1. GaAs0.5625Sb0.4375/In0.0625Al0.9375As0.5P0.5 on GaP(110): ML-HSE06 + SOC (remark: this method failed a lab check) valence-band offset (GaAs₀.₅₆₂₅Sb₀.₄₃₇₅ minus In₀.₀₆₂₅Al₀.₉₃₇₅As₀.₅P₀.₅) 1.48 eV
2. InSb(111)A with a HfGe₂(001) overlayer: ML-r²SCAN+rVV10 with HSE06 band edges (remark: this method failed a lab check) electron injection barrier 0.00 eV
3. Ag3In on 6H-SiC(0001): ML-r²SCAN interface energy per unit area 1.83 J/m²
4. Rb₂KInSb₂ (space group #72): ML-HSE estimated VBM–CBM gap 1.24 eV
5. amorphous Sb17As16Si5S54Se8: an ML model of a learned potential mass density (ρ) 3.40 g/cm3
6. Gd7Co4Ge14BiSb2Os12 (space group P-3m1): ML-r²SCAN Drude plasma frequency 2.48 eV
7. Na₆MgH₈ (space group #225): ML-r²SCAN mh 2.53 m₀
8. BiCuS₂(001)/AlInP₂(100) [zincblende (110)] stack: ML-r²SCAN+rVV10 (remark: this method failed a lab check) work of separation 0.80 J/m²
9. Ta2Ti3Se9 (space group I-4m2): ML-r²SCAN+rVV10 modulus of elasticity in shear 30.1 GPa
10. (101̄4)-oriented Sr₆Mg₂Sb₂S₅ surface (space group #166): ML-r²SCAN+rVV10 ionisation energy 3.52 eV
11. amorphous boron aluminum niobium oxide (B₀.₆₆Al₀.₂₂Nb₀.₁₂O₁.₆₂): ML-r²SCAN+rVV10 (remark: a learned potential made the glass) mass density (ρ) 2.52 g/cm3
12. Ag₃Se₄B₈ (space group #105): ML-r²SCAN heat of formation 0.02 eV per atom